Properties predicted by machine learning for real and hypothetical materials (not first-principles results)

ML-r2SCAN+rVV10 run on a-(Al2O3)0.6(CaO)0.208(SiO2)0.192 (remark: a learned potential made the glass) finished: formation energy per atom = -3.22 eV per atom